Machine-learning estimates, not calculations

- delafossite PtCoO₂ (0001) with a cubic V₃Si (111) overlayer: surrogate r²SCAN+rVV10 ideal work of separation (W_sep) 6.17 J m-2
- face-centered cubic Pt (100) with a cubic LaCd (110) overlayer: surrogate r²SCAN+rVV10 ideal work of separation (W_sep) 4.49 J m-2
- rhombohedral ZnTiO₃ (0001) with a trigonal Sb₂Te (0001) overlayer: surrogate r²SCAN+rVV10 (remark: this method failed a lab check: work of separation) ideal work of separation (W_sep) 0.41 J m-2
- cubic Nb₃Ge (100) with a cubic Laves phase MgCu₂ (100) overlayer: surrogate r²SCAN+rVV10 ideal work of separation (W_sep) 3.54 J m-2
- face-centered cubic Au (110) with a hexagonal CuS (0001) overlayer: surrogate r²SCAN+rVV10 ideal work of separation (W_sep) 1.59 J m-2
- cubic CaTe (100) with a layered LiNbO₂ (0001) overlayer: surrogate r²SCAN+rVV10 ideal work of separation (W_sep) 0.49 J m-2
- Fm-3m ThSe(100) on C2/m TaAs2(20-1): surrogate r²SCAN+rVV10 ideal work of separation (W_sep) 2.01 J m-2
- tetragonal PdSe (100) with an orthorhombic SrGa₂Te₄ (010) overlayer: surrogate r²SCAN+rVV10 ideal work of separation (W_sep) 0.73 J m-2
- B2 TmTl (111) with a face-centered cubic Rh (111) overlayer: surrogate r²SCAN+rVV10 ideal work of separation (W_sep) 3.63 J m-2
- Al(111) on MgTiO3(0001) (ilmenite structure): surrogate r²SCAN+rVV10 (remark: this method failed a lab check: a work of adhesion's change between two substrates) separation work 0.71 J m-2
- Fddd TiSi2(001) on P63/mmc MnSb(10-11): surrogate r²SCAN+rVV10 ideal work of separation (W_sep) 2.25 J m-2
- cubic ZrO₂ (110) with a cubic MgTe₂ (110) overlayer: surrogate r²SCAN+rVV10 ideal work of separation (W_sep) 0.99 J m-2
- Ni(001) on Nb-ended NbB2(0001) (aluminium diboride structure): surrogate r²SCAN+rVV10 (remark: this method has passed no lab check, and failed one on pairs that react) separation work 5.38 J m-2
- Pm-3n V3Ge(100) on I4/m Ti5Se4(110): surrogate r²SCAN+rVV10 ideal work of separation (W_sep) 1.92 J m-2
- layered LiNbO₂ (0001) with a trigonal Ta₂C (101̄0) overlayer: surrogate r²SCAN+rVV10 (remark: this method failed a lab check: work of separation) ideal work of separation (W_sep) 1.5 J m-2
- tetragonal TaTe₄ (100) with an orthorhombic MoP₂ (010) overlayer: surrogate r²SCAN+rVV10 ideal work of separation (W_sep) 0.49 J m-2